- body-centered cubic Ta, dilute Si dopant: ML-DFT-r2SCAN heat of solution with respect to the pure elemental solute -0.68 eV
- molybdenum zinc boride (Mo4ZnB) in P4/nbm, no. 125, (211) surface plane: ML-DFT-r2SCAN vacuum work function 4.45 eV
- Pd(001) in contact with NaTaO3(001): ML-r2SCAN+rVV10 (remark: this method failed a lab check) interface separation energy 1.09 J/m2
- Sr4Ga2HfWO12 in P4/m: ML-DFT-r2SCAN heat of formation -2.95 eV/atom
- CuLaSe2 in P3m1: ML-r2SCANh static dielectric constant ε_0 14.8
- AgRhGe in Pnma: ML-DFT-r2SCAN predicted E_g 0.00 eV
- terbium osmium chloride (Tb3OsCl3) in P2_1/m, no. 11, (10-1) surface plane: ML-DFT-r2SCAN ΔE_ads(OH) at the r²SCAN level -1.47 eV
- BaGa2HfO6 in P-1, (001) surface: an ML model of the study of adsorption in HSE06+D4 (starting from r2SCAN's structures) adsorption energy of fluorine from HSE06 with the D4 dispersion correction 2.33 eV